## amorphous Si19Ge21Se60
ML-r²SCAN+rVV10 results
remark: a learned potential made the glass
energy of formation from the elements: -0.27 eV/atom

## a-Hf₂₂.₃Ti₆.₈Al₂.₇Zr₂O₆₆.₂
ML-r²SCAN+rVV10 results
remark: a learned potential made the glass
energy of formation from the elements: -3.61 eV/atom

## amorphous Sb57Zn38Al5 oxide
ML-r²SCAN+rVV10 results
remark: a learned potential made the glass
energy of formation from the elements: -1.64 eV/atom

## zirconium-iron metallic glass (67 at.% Zr and 33 at.% Fe, 2.096 g/cm3)
ML-r²SCAN+rVV10 results
remark: a learned potential made the glass
energy of formation from the elements: 0.19 eV/atom

## a-Si₂₅.₂Al₆.₄Hf₄.₁B₁.₉O₄₄.₉N₁₇.₅
ML-r²SCAN+rVV10 results
remark: a learned potential made the glass
energy of formation from the elements: -2.45 eV/atom

## amorphous silicon-antimony-sulfur (31 at.% Si, 32 at.% Sb and 37 at.% S)
ML-r²SCAN+rVV10 results
remark: a learned potential made the glass
energy of formation from the elements: -0.24 eV/atom

## amorphous antimony-tellurium-sulfur (50 at.% Sb, 27 at.% Te and 23 at.% S)
ML-r²SCAN+rVV10 results
remark: a learned potential made the glass
energy of formation from the elements: -0.04 eV/atom

## amorphous Sr45P26Te29
ML-r²SCAN+rVV10 results
remark: a learned potential made the glass
energy of formation from the elements: -1.23 eV/atom

## amorphous silicon-tellurium-selenium (32 at.% Si, 14 at.% Te and 54 at.% Se)
ML-r²SCAN+rVV10 results
remark: a learned potential made the glass
energy of formation from the elements: -0.31 eV/atom

## a-BCN:H (19 at.% B, 61 at.% C, 8 at.% N and 12 at.% H, 2.339 g/cm3)
ML-r²SCAN+rVV10 results
remark: a learned potential made the glass
energy of formation from the elements: 0.21 eV/atom

## a-Nb₁₆.₆Ti₉.₈Ba₆.₂O₆₇.₄
ML-r²SCAN+rVV10 results
remark: a learned potential made the glass
energy of formation from the elements: -3.11 eV/atom

## amorphous niobium-aluminum-tellurium-sulfur (17 at.% Nb, 7 at.% Al, 37 at.% Te and 39 at.% S)
ML-r²SCAN+rVV10 results
remark: a learned potential made the glass
energy of formation from the elements: -0.47 eV/atom

## amorphous germanium-arsenic-selenium (33 at.% Ge, 30 at.% As and 37 at.% Se)
ML-r²SCAN+rVV10 results
remark: a learned potential made the glass
energy of formation from the elements: -0.05 eV/atom

## amorphous Sb83Zn17 oxide
ML-r²SCAN+rVV10 results
remark: a learned potential made the glass
energy of formation from the elements: -1.48 eV/atom

## amorphous Si56Mg26Zr18 oxide
ML-r²SCAN+rVV10 results
remark: a learned potential made the glass
energy of formation from the elements: -3.09 eV/atom

## a-Si₂₅.₉Ca₁₂.₉Al₂.₉O₃₆.₇N₂₁.₆
ML-r²SCAN+rVV10 results
remark: a learned potential made the glass
energy of formation from the elements: -2.41 eV/atom

## amorphous barium monoxide
ML-r²SCAN+rVV10 results
remark: a learned potential made the glass
energy of formation from the elements: -2.71 eV/atom

## amorphous bismuth-germanium-selenium (33 at.% Bi, 6 at.% Ge and 61 at.% Se)
ML-r²SCAN+rVV10 results
remark: a learned potential made the glass
energy of formation from the elements: -0.24 eV/atom

## a-Si₃₁.₉Y₁.₇O₆₆.₄
ML-r²SCAN+rVV10 results
remark: a learned potential made the glass
energy of formation from the elements: -3.01 eV/atom

## a-Al₂₅.₁Ca₈.₉Si₆.₅O₅₉.₅
ML-r²SCAN+rVV10 results
remark: a learned potential made the glass
energy of formation from the elements: -3.23 eV/atom

## iron-magnesium-zirconium-phosphorus metallic glass (68 at.% Fe, 17 at.% Mg, 6 at.% Zr and 9 at.% P)
ML-r2SCAN results
remark: a learned potential made the glass
energy of formation from the elements: -0.03 eV/atom

## a-Si₁₅.₅Mg₁₃.₉B₁₀.₃O₆₀.₃
ML-r²SCAN+rVV10 results
remark: a learned potential made the glass
energy of formation from the elements: -2.86 eV/atom

## a-Si₁₉.₅Na₁₃.₇Al₈.₃O₅₈.₄
ML-r²SCAN+rVV10 results
remark: a learned potential made the glass
energy of formation from the elements: -2.88 eV/atom

## a-Al₁₇.₄Si₁₂.₇Ti₆.₂O₆₃.₈
ML-r²SCAN+rVV10 results
remark: a learned potential made the glass
energy of formation from the elements: -3.11 eV/atom

## amorphous zirconium-tantalum-sulfur (54 at.% Zr, 11 at.% Ta and 35 at.% S)
ML-r²SCAN+rVV10 results
remark: a learned potential made the glass
energy of formation from the elements: -1.06 eV/atom

## a-La₁₈.₉Zn₁₅.₉Ba₅.₂Ta₃O₅₇
ML-r²SCAN+rVV10 results
remark: a learned potential made the glass
energy of formation from the elements: -2.90 eV/atom

## a-Si₂₉.₇Te₃.₇O₆₆.₇
ML-r²SCAN+rVV10 results
remark: a learned potential made the glass
energy of formation from the elements: -2.78 eV/atom

## titanium-aluminum-tantalum metallic glass (45 at.% Ti, 35 at.% Al and 20 at.% Ta)
ML-r2SCAN results
remark: a learned potential made the glass
energy of formation from the elements: -0.12 eV/atom

## cobalt-silicon-boron metallic glass (61 at.% Co, 12 at.% Si and 27 at.% B)
ML-r2SCAN results
remark: a learned potential made the glass
energy of formation from the elements: -0.08 eV/atom

## a-Al₂₅.₈Ti₅.₁Sr₄.₃Hf₃.₉O₆₀.₉
ML-r²SCAN+rVV10 results
remark: a learned potential made the glass
energy of formation from the elements: -3.33 eV/atom

## amorphous In37S23Zn21W19 oxide
ML-r²SCAN+rVV10 results
remark: a learned potential made the glass
energy of formation from the elements: -1.96 eV/atom

## iron-cobalt-aluminum-phosphorus metallic glass (89 at.% Fe, 5 at.% Co, 3 at.% Al and 3 at.% P)
ML-r2SCAN results
remark: a learned potential made the glass
energy of formation from the elements: 0.06 eV/atom